A fitted model's guesses for materials that may not exist:

When Cs₂Bi₂ZnSe₅ (space group Pnma) is calculated with ML-r²SCAN with spin–orbit coupling, the conduction band spin splitting parameter αc is 0.0000 eV Å.
We ran ML-r²SCAN with spin–orbit coupling on Si₃GeBr₈ (space group R-3m) and found that its conduction band spin splitting parameter αc is 0.0000 eV Å.
We ran ML-r²SCAN with spin–orbit coupling on RbSc(SiO₃)₂ (space group P2/c) and found that its conduction band spin splitting parameter αc is 0.0000 eV Å.
When GaAlCO (space group P6₃mc) is calculated with ML-r²SCAN with spin–orbit coupling, the conduction band spin splitting parameter αc is 0.0612 eV Å.